compound  space group  case  method  result
InGa5(OH)6F12  P-3  -  ML-HSE06 hybrid DFT  estimated band gap 5.60 eV
Ba3CaO4  P2/c  (001) surface, from the bulk band edges  ML-HSE06 hybrid DFT  ionization potential 3.69 eV